ML estimates for materials that may not exist (not calculations):

1. MnP (manganese phosphide) (space group I4₁/amd, no. 141): ML-r2SCAN interband ε_2 at 0.75 eV 36.0
2. Au2 Bi1 (space group I4/mcm, no. 140): ML-r2SCAN interband ε_2 at 0.75 eV 44.2
3. Bi1 Ni1 Pd1 Te4 (space group P6₃mc, no. 186): ML-r2SCAN interband ε_2 at 0.75 eV 63
4. Hf1 In3 Rh2 Zr2 (space group Amm2, no. 38): ML-r2SCAN interband ε_2 at 0.75 eV 43.7
5. Pd2CuCd (space group I4/mmm): ML-r2SCAN interband ε_2 at 0.75 eV 12.0
6. SrCu2GeBi (space group I4mm): ML-r2SCAN interband ε_2 at 0.75 eV 14.9
7. Ir3 Pd1 Si4 Ta2 (space group P4̄m2, no. 115): ML-r2SCAN interband ε_2 at 0.75 eV 28.2
8. Ge1 Nb2 Sb5 Se3 Ta3 (space group Pm, no. 6): ML-r2SCAN+rVV10 interband ε_2 at 0.75 eV 17.9
9. LaCu2InGa (space group P4/nmm): ML-r2SCAN interband ε_2 at 0.75 eV 40.4
10. Ag1 Ga2 Ru3 (space group Cmmm, no. 65): ML-r2SCAN interband ε_2 at 0.75 eV 47.4
11. Cl4 Ga2 Sr3 (space group C2/m, no. 12): ML-r2SCAN interband ε_2 at 0.75 eV 1.65
12. Pt2 Rh1 (space group I4/mmm, no. 139): ML-r2SCAN interband ε_2 at 0.75 eV 84